Estimates only: a machine-learned model predicted what each named method would give, and no value below is a calculation or measurement. Some random noise has been added.

At the estimated r²SCAN level, the dopant segregation energy (best interface site relative to the semiconductor interior, negative if the interface is preferred) for the Lu3Si5/Si(111) heterointerface hosting one hydrogen atom in an interstitial position (remark: an idealized interface) is about -1.42 eV.
Note that the estimated HSE06 trap binding energy (last interstitial only, all species neutral, positive if trapped) for the complex formed when one vanadium atom in an interstitial position joins a vacancy decorated with four Sb on adjacent substitutional sites in diamond-cubic germanium (Fd-3m, cubic) is about 1.3 eV.
Note on the Al(Ge)–Mn(i) pair in diamond-cubic Ge (Fd-3m): pairing energy for neutral defects (energy cost of separating the pair) with estimated HSE06 is 1.3 eV.
Our estimated r²SCAN estimate of the segregation energy (minimum dopant energy over interface sites minus its energy within the semiconductor) for indium at a site normally held by Si at the interface of ZrSi2 on Si(110) (remark: an idealized interface) is -1.8 eV.
Modelling Ag on W's site next to Bi on S's site in 2H-WS2 (P63/mmc) with estimated HSE06, one finds that the binding energy of the complex for neutral defects (positive = bound) is about 0.9 eV.
The entry for the Ni(111)-on-Si3N4(0001) (α-silicon nitride structure) interface carrying a sheet density of 1.3e15 fluorine atoms per cm² (remark: this method failed its lab check) records the estimated r²SCAN+rVV10 relaxed separation work (lower of the values for leaving the impurity on the film or on the substrate) as 1.7 J/m².
